# Values estimated by a neural network for real and hypothetical materials

Calculations on the junction between Ga0.25In0.75P and Ga0.5In0.5P on InP(001) with ML-HSE06 + spin-orbit coupling (remark: this method failed a lab check) yield a hole barrier from the first layer into the second of -0.10 eV.
With ML-HSE06 + spin-orbit coupling, we obtain for the junction between MgTe0.125S0.875 and Al0.8125In0.1875P on GaAs(001) (remark: this method failed a lab check) a hole barrier from the first layer into the second of -0.80 eV.
Calculations on the junction between Ga0.75In0.25As and Al0.125In0.875P on Si0.59375Ge0.40625(001) with ML-HSE06 + spin-orbit coupling (remark: this method failed a lab check) yield a hole barrier from the first layer into the second of 0.51 eV.
Calculations on the junction between GaSb0.5As0.5 and InP0.875As0.125 on In0.25Ga0.75As(001) with ML-HSE06 + spin-orbit coupling (remark: this method failed a lab check) yield a hole barrier from the first layer into the second of 0.77 eV.
With ML-HSE06 + spin-orbit coupling, we obtain for the junction between Ga0.75In0.25As and Ga0.1875In0.8125P on Al0.6875Ga0.3125As(001) (remark: this method failed a lab check) a hole barrier from the first layer into the second of 0.46 eV.
Calculations on the junction between GaSb0.875As0.125 and Al0.5625Ga0.4375As0.4375Sb0.5625 on GaSb(001) with ML-HSE06 + spin-orbit coupling (remark: this method failed a lab check) yield a hole barrier from the first layer into the second of 0.33 eV.
With ML-HSE06 + spin-orbit coupling, we obtain for the junction between Si0.75Ge0.21875Sn0.03125 and Ga0.8125Al0.1875As on GaAs(110) (remark: this method failed a lab check) a hole barrier from the first layer into the second of 0.23 eV.
Calculations on the junction between Cd0.25Mg0.75S0.9375Se0.0625 and GaSb0.3125P0.6875 on AlAs0.4375Sb0.5625(001) with ML-HSE06 + spin-orbit coupling (remark: this method failed a lab check) yield a hole barrier from the first layer into the second of -2.08 eV.
With ML-HSE06 + spin-orbit coupling, we obtain for Si0.59375Ge0.40625/Ge on Si0.6875Ge0.3125(001) (remark: this method failed a lab check) a hole barrier from the first layer into the second of -0.64 eV.
With ML-HSE06 + spin-orbit coupling, we obtain for In0.4375Al0.5625As/Si0.46875Ge0.53125 on Si0.6875Ge0.3125(001) (remark: this method failed a lab check) a hole barrier from the first layer into the second of -0.23 eV.
Calculations on the junction between Ge and Ge0.125Si0.875 on Ge(110) with ML-HSE06 + spin-orbit coupling (remark: this method failed a lab check) yield a hole barrier from the first layer into the second of 0.50 eV.
Calculations on the junction between Ga0.625In0.375As and In0.125Ga0.875As0.3125Sb0.6875 on InP(001) with ML-HSE06 + spin-orbit coupling (remark: this method failed a lab check) yield a hole barrier from the first layer into the second of -0.58 eV.
Calculations on the junction between Ga0.125In0.875As and AlSb0.875As0.125 on CdSe0.6875Te0.3125(110) with ML-HSE06 + spin-orbit coupling (remark: this method failed a lab check) yield a hole barrier from the first layer into the second of -0.11 eV.
Calculations on In0.5625Al0.25Ga0.1875As/MgS0.5625Se0.3125Te0.125 on ZnTe(001) with ML-HSE06 + spin-orbit coupling (remark: this method failed a lab check) yield a hole barrier from the first layer into the second of 1.30 eV.
Calculations on the junction between Ga0.4375In0.5625As and In0.6875Al0.125Ga0.1875As on InAs(001) with ML-HSE06 + spin-orbit coupling (remark: this method failed a lab check) yield a hole barrier from the first layer into the second of 0.11 eV.
With ML-HSE06 + spin-orbit coupling, we obtain for the junction between Al0.5625In0.4375Sb and In0.5Al0.5As0.3125Sb0.6875 on In0.125Al0.875Sb(001) (remark: this method failed a lab check) a hole barrier from the first layer into the second of 0.17 eV.
Calculations on the junction between InSb0.1875As0.8125 and In0.0625Al0.625Ga0.3125Sb on InP(001) with ML-HSE06 + spin-orbit coupling (remark: this method failed a lab check) yield a hole barrier from the first layer into the second of -0.24 eV.
With ML-HSE06 + spin-orbit coupling, we obtain for the junction between MgSe0.625S0.375 and ZnTe0.3125Se0.6875 on GaAs(110) (remark: this method failed a lab check) a hole barrier from the first layer into the second of -1.55 eV.
Calculations on the junction between Ga0.6875In0.3125As and GaSb0.75P0.25 on In0.3125Al0.6875P(001) with ML-HSE06 + spin-orbit coupling (remark: this method failed a lab check) yield a hole barrier from the first layer into the second of -0.72 eV.
Calculations on the junction between Zn0.625Mg0.375S0.6875Te0.3125 and In0.5Ga0.5As0.125P0.875 on GaAs(001) with ML-HSE06 + spin-orbit coupling (remark: this method failed a lab check) yield a hole barrier from the first layer into the second of -0.26 eV.
Calculations on the junction between Cd0.625Mg0.375S0.5625Te0.4375 and Al0.875In0.125As on GaP(001) with ML-HSE06 + spin-orbit coupling (remark: this method failed a lab check) yield a hole barrier from the first layer into the second of -0.06 eV.
With ML-HSE06 + spin-orbit coupling, we obtain for the junction between AlSb0.8125As0.1875 and In0.5Al0.1875Ga0.3125As on GaSb(001) (remark: this method failed a lab check) a hole barrier from the first layer into the second of 0.04 eV.
Calculations on the junction between Al0.9375In0.0625P and In0.5Al0.5As0.125P0.875 on GaAs(001) with ML-HSE06 + spin-orbit coupling (remark: this method failed a lab check) yield a hole barrier from the first layer into the second of -0.20 eV.
With ML-HSE06 + spin-orbit coupling, we obtain for GaAs0.125Sb0.875/Al0.25Ga0.75As on Ge(110) (remark: this method failed a lab check) a hole barrier from the first layer into the second of 1.24 eV.
With ML-HSE06 + spin-orbit coupling, we obtain for the junction between Ga0.75In0.25As and In0.1875Al0.8125As0.75Sb0.25 on InP(001) (remark: this method failed a lab check) a hole barrier from the first layer into the second of 0.22 eV.
With ML-HSE06 + spin-orbit coupling, we obtain for GaSb/In0.875Al0.125P on GaAs(001) (remark: this method failed a lab check) a hole barrier from the first layer into the second of 1.51 eV.
With ML-HSE06 + spin-orbit coupling, we obtain for the junction between GaAs0.5P0.375Sb0.125 and GaSb0.375As0.625 on GaP0.75Sb0.25(110) (remark: this method failed a lab check) a hole barrier from the first layer into the second of -0.56 eV.
Calculations on In0.6875Al0.3125As0.75P0.25/In0.6875Al0.0625Ga0.25As on InP(110) with ML-HSE06 + spin-orbit coupling (remark: this method failed a lab check) yield a hole barrier from the first layer into the second of -0.26 eV.
With ML-HSE06 + spin-orbit coupling, we obtain for the junction between GaAs and Ga0.3125Al0.6875Sb on InP(001) (remark: this method failed a lab check) a hole barrier from the first layer into the second of -0.39 eV.
Calculations on the junction between Ga0.75In0.25As and Al0.75In0.25As on In0.25Al0.75P(001) with ML-HSE06 + spin-orbit coupling (remark: this method failed a lab check) yield a hole barrier from the first layer into the second of 0.43 eV.
With ML-HSE06 + spin-orbit coupling, we obtain for the junction between Ge0.65625Si0.34375 and Ge0.375Si0.625 on Ge(001) (remark: this method failed a lab check) a hole barrier from the first layer into the second of 0.14 eV.
With ML-HSE06 + spin-orbit coupling, we obtain for the junction between Ge0.78125Si0.21875 and Ge0.75Si0.25 on Si0.5Ge0.5(001) (remark: this method failed a lab check) a hole barrier from the first layer into the second of 0.03 eV.